Estimates, from a fitted model

# ML-estimated bulk modulus [GPa]; ML-estimated formation energy [eV/at.]; ML-estimated Debye temperature [kelvin]; ML-estimated highest phonon frequency [cm⁻¹]; ML-estimated thermal conductivity κ [W/(m K)]
Cd0.4Be0.6Te = 53, -0.42, 230, 470, 3.55
Ce2In8Fe = 65, -0.37, 207, 190, 16.6
Pnma La0.73Ca0.27MnO3 = 150, -2.9, 487, 640, 4.87
Mn3Bi2 = 40, -0.03, 166, 200, 1.95
NbRu2 = 270, -0.15, 370, 270, 21.5
In4Mo = 68, -0.02, 240, 230, 5.0
AgSi3 = 90, 0.06, 393, 460, 5.7
V2As19.594N0.606 = 54, -0.07, 268, 430, 1.94
LaTe12Tm7 = 49, -1.5, 192, 170, 0.89
BaNa6Te4 = 23, -1.2, 196, 170, 1.38
Ba2ScReO6 = 170, -3.0, 451, 750, 4.05
Zn0.55Fe0.45Se = 55, -0.64, 243, 250, 4.30
C2 CoCuSO6 = 58, -1.2, 364, 1200, 3.60
NaBGe3O8 = 80, -2.2, 476, 1200, 2.60
F-43m TlSbO4 = 170, -1.3, 356, 740, 10.6
Ta0.9Nb0.1C0.99 = 340, -0.74, 608, 650, 46.1
Sr3Si2Ir4 = 110, -0.68, 227, 400, 10.0
CsGaO2 = 69, -2.1, 292, 730, 3.14
Pr0.85Tm0.15 = 32, -0.06, 153, 130, 8.8
Al2B = 110, -0.10, 628, 640, 164
WN0.97O0.03 = 390, -0.29, 472, 550, 31.7
Ge4TeS3 = 38, -0.28, 231, 280, 0.89
Gd3SbO7 = 150, -3.2, 438, 770, 1.68
ZnFe2Se4 = 48, -0.51, 227, 270, 3.58